Surrogate-model predictions

* monoclinic ZrO2, C_Zr + V_Zr complex, q = -4: surrogate HSE06 migration barrier 3.56 eV
* diamond, Ru(C) diffusing via V(C) carrying total charge 0: estimated r2SCAN energy barrier for diffusion (excluding formation) 8.24 eV
* zinc-blende ZnSe, interstitial W atoms with charge 0: estimated HSE06 energy barrier for diffusion (excluding formation) 1.19 eV
* rock-salt TiN, Ni on the N site paired with a N vacancy: ML-r2SCAN rate-limiting migration barrier 3.53 eV
* TiO2 (space group P42/mnm), beryllium migration by the vacancy mechanism, rutile, on Ti's site, paired with a vacancy of Ti, charge -6: ML-r2SCAN kinetic barrier to long-range diffusion 1.45 eV
* InGaZnO4 (space group P2/m), Si on interstitial sites in the 0 charge state, ordered crystalline: ML-predicted r2SCAN migration barrier 0.92 eV
* zinc-blende ZnTe, -1 state of Ti_Zn with a neighbouring V_Zn: ML-estimated HSE06 energy barrier for diffusion (excluding formation) 1.44 eV
* silicon, Ta interstitial [+2]: surrogate HSE06 kinetic barrier to long-range diffusion 2.35 eV
* SiC (space group P63mc), vacancy-mediated hafnium diffusion, 4H, on C's site, paired with a vacancy of C, charge -1: surrogate r2SCAN migration barrier 4.12 eV
* BN (space group F-43m), migration of interstitial bismuth, zinc-blende, charge +1: surrogate r2SCAN kinetic barrier to long-range diffusion 2.27 eV
* SiGe, 0 state of interstitial Cd, ordered zinc-blende: surrogate HSE06 diffusion barrier 1.1 eV
* GaN, interstitial Fe atoms with charge +3, wurtzite: ML-r2SCAN migration barrier 1.51 eV
* θ-Al2O3, Ru interstitial with charge +2: ML-predicted HSE06 migration energy 1.43 eV
* Si2N2O (space group Cmc21), Mo migration by the interstitial mechanism, orthorhombic, charge +3: ML-predicted HSE06 kinetic barrier to long-range diffusion 0.98 eV
* Si3N4 (space group P63/m), zinc migration by the interstitial mechanism, β-phase, charge 0: ML-predicted r2SCAN kinetic barrier to long-range diffusion 0.1 eV
* SiO2, diffusing Hf interstitials [+1], α-quartz: ML-predicted HSE06 migration barrier 0.99 eV